Surrogate-model predictions

{"formula": "LuMg(110) (Pm-3m) on YB12(111) (Fm-3m)", "xc": "estimated r2SCAN+rVV10", "work of separation (WoS) [J/m²]": 4.96}
{"formula": "Fm-3m Pb(110) on P42/mnm MnF2(110)", "xc": "estimated r2SCAN+rVV10", "remark": "this method failed a lab check: work of separation", "work of separation (WoS) [J/m²]": 0.5}
{"formula": "Pm-3m MgAg(110) on P6422 TaSi2(10-11)", "xc": "estimated r2SCAN+rVV10", "work of separation (WoS) [J/m²]": 2.2}
{"formula": "film of Ir(111) on β-gallia-structured Ga2O3(100)", "xc": "estimated r2SCAN+rVV10", "remark": "this method failed a lab check: a work of adhesion's change between two substrates", "interfacial cleavage energy [J/m²]": 0.9}
{"formula": "MoO2(100) (P21/c) on MoS2(0001) (P63/mmc)", "xc": "estimated r2SCAN+rVV10", "remark": "this method failed a lab check: work of separation", "work of separation (WoS) [J/m²]": 0.57}
{"formula": "Pnma MoGe2(001) on P6/mmm YSi2(11-20)", "xc": "estimated r2SCAN+rVV10", "work of separation (WoS) [J/m²]": 2.5}
{"formula": "P-31c Ti3O(0001) on F-43m ZnTe(111)A", "xc": "estimated r2SCAN+rVV10", "remark": "this method failed a lab check: work of separation", "work of separation (WoS) [J/m²]": 2.22}
{"formula": "Zr(0001) on LaPO4(001) (monazite structure)", "xc": "estimated r2SCAN+rVV10", "remark": "this method failed a lab check: a work of adhesion's change between two substrates", "interfacial cleavage energy [J/m²]": 1.5}
{"formula": "Cmcm CaAg(001) on Pm-3n V3Ge(110)", "xc": "estimated r2SCAN+rVV10", "work of separation (WoS) [J/m²]": 2.32}
{"formula": "Pb(111) on LaGaO3(120) (orthorhombic perovskite structure)", "xc": "estimated r2SCAN+rVV10", "remark": "this method failed a lab check: a work of adhesion's change between two substrates", "interfacial cleavage energy [J/m²]": 0.65}
{"formula": "Fm-3m PaAs(100) on Pm-3m ScRh3(111)", "xc": "estimated r2SCAN+rVV10", "work of separation (WoS) [J/m²]": 3.63}
{"formula": "TaNi2(001) (I4/mmm) on Ba3Nb2O8(0001) (R-3m)", "xc": "estimated r2SCAN+rVV10", "remark": "this method failed a lab check: work of separation", "work of separation (WoS) [J/m²]": 0.49}
{"formula": "Fm-3m PaAs(100) on P-62m SrAs(10-10)", "xc": "estimated r2SCAN+rVV10", "remark": "this method failed a lab check: work of separation", "work of separation (WoS) [J/m²]": 1.23}
{"formula": "Au(111) on N-ended Ti3AlN(001) (antiperovskite structure)", "xc": "estimated r2SCAN+rVV10", "remark": "this method has passed no lab check, and failed one on pairs that react", "interfacial cleavage energy [J/m²]": 2.57}
{"formula": "film of CuPd(110) on TiAl-terminated Ti3AlC(111)", "xc": "estimated r2SCAN+rVV10", "remark": "this method has passed no lab check, and failed one on pairs that react", "interfacial cleavage energy [J/m²]": 4.4}
{"formula": "LaMg(110) (Pm-3m) on SrHg(111) (Pm-3m)", "xc": "estimated r2SCAN+rVV10", "work of separation (WoS) [J/m²]": 1.36}